* V12Ga3Sn intermetallic (space group Pmmm, No. 47): ML-r2SCAN bulk modulus B0 137 GPa